Estimated by a model fitted to DFT

## diamond-cubic Ge (space group Fd-3m), Na–N complex (Na_i–N_Ge)
ML-DFT-HSE06 results
binding energy (N_Ge^{1-} + Na_i^{1+} → (N_Ge-Na_i)^{0}, energy released on pairing): 0.91 eV

## zinc blende GaSb, O–Te complex (O_i–Te_Sb)
ML-estimated DFT-HSE06 results
binding energy (Te_Sb^{1+} + O_i^{0} → (Te_Sb-O_i)^{1+}, energy released on pairing): 0.17 eV

## zinc blende Si0.5Ge0.5, Cu–H complex (Cu_i–H_Ge), ordered alloy structure
surrogate DFT-HSE06 results
binding energy (H_Ge^{1-} + Cu_i^{0} → (H_Ge-Cu_i)^{1-}, energy released on pairing): 1.44 eV

## cubic CaF2 (space group Fm-3m), P–Cu complex (P_Ca–Cu_Ca)
ML-estimated DFT-HSE06 results
binding energy (neutral defects, energy released on pairing): 4.09 eV

## hexagonal GeO2, vacancy–Sn complex (Va_O–Sn_Ge)
surrogate DFT-HSE06 results
binding energy (Sn_Ge^{0} + Va_O^{0} → (Sn_Ge-Va_O)^{0}, energy released on pairing): 0.73 eV

## monoclinic ZrO2, Ni–Ge complex (Ni_i–Ge_Zr)
estimated DFT-HSE06 results
binding energy (Fermi level at the host's own trapped hole's level, energy released on pairing): 0.32 eV

## monoclinic HfO2 (space group P21/c), Fe on Hf's site next to interstitial vanadium (V, which isn't a vacancy)
surrogate DFT-HSE06 results
binding energy (Fermi level at the host's own trapped hole's level, energy released on pairing): -0.11 eV

## wurtzite AlN (space group P63mc), Zn–As complex (Zn_Al–As_N)
ML-predicted DFT-HSE06 results
binding energy (As_N^{2+} + Zn_Al^{0} → (As_N-Zn_Al)^{2+}, energy released on pairing): 2.26 eV